Properties predicted by machine learning for possibly hypothetical materials.

We ran ML-DFT-r2SCAN on largely disordered AlHf on an amorphous HfSiO4 substrate (remark: a learned potential made the glass; this method failed a lab check) and found that its gate electrode EWF is 3.88 eV.